Ti$_{5}$Ge$_{4}$ (space group Pnma)
functional: ML-PBEsol
ρ(300 K): 106 micro-ohm cm